These calculated values have been blurred a little, so none is exact

Compound; Symmetry; Case; Method; Remark; Result
monoclinic HfO2; -; N_O substitutional defect and the Cu_i defect side by side; approximate HSE06; -; energy of the +4/+2 transition above the valence band top 1.2 eV
4H-SiC; P63mc; O_C substitutional defect next to Sc at a site normally held by Si; approximate HSE06; -; 0/-1 level relative to the VBM 2.31 eV
α-Al2O3; -; Si replacing an Al atom beside C substituting for Al; approximate HSE06; -; position of the +3/+2 level above the VBM 0.2 eV
bixbyite Y2O3; -; N on the O site paired with a missing Y atom; approximate HSE06; -; location of ε(0/-3) above the valence band edge 2.87 eV
wurtzite GaN; -; In on the Ga site next to a missing N atom; approximate HSE06; -; +3/+2 charge-state transition energy above the VBM 0.33 eV
Hf0.5Zr0.5O2 in hafnia's polar orthorhombic form, with Hf and Zr in alternate (001) planes; -; Mg_Hf-Sc_Hf pair; approximate HSE06; -; -1/-3 thermodynamic level (from VBM) 1.51 eV
monoclinic ZrO2; P21/c; N_O-V_O pair; approximate HSE06; -; transition level above valence band (+4/+1) 1.15 eV
diamond cubic Si; Fd-3m; nearest-neighbor pair of a Se_Si substitution and Ge in place of one Si atom; approximate HSE06; -; +1/0 level, VBM-referenced 0.91 eV
α-quartz SiO2; P3221; C atom occupying an O site next to a vacant O site; approximate HSE06; "C_O–v_O(0) has rearranged away from the named sites; C_O–v_O(-1) has rearranged away from the named sites"; 0/-1 thermodynamic level (from VBM) 4 eV